compound	space group	functional	estimated bandgap [eV]
NaTlSnF$_6$	P312	ML-HSE06	5.50
ordered Rb$_{0.75}$Na$_{0.25}$NbAs$_2$S$_8$	P1	ML-HSE06	2.26
Hf$_3$O$_3$N$_2$	Cmcm	ML-HSE06+D3	4.69
RbTlSiSe$_3$	C2/m	ML-HSE06	2.57